Rough figures, taken from calculations and perturbed at random

| Compound | Symmetry | System | Method | Remark | Result |
|---|---|---|---|---|---|
| α-Al2O3 | - | vacancy on the O sublattice and the Si-on-Al substitution on neighbouring sites | approximate HSE06 | Si_Al–v_O can rearrange into a lower defect | ε(+3/+2) − E_V 2.74 eV |
| alpha-quartz SiO2 | P3221 | substitutional S on the O site directly beside an empty O lattice site | approximate HSE06 | S_O–v_O(+2) has rearranged away from the named sites; S_O–v_O(+2) may not be converged | +2/0 charge-state transition energy above the VBM 2.87 eV |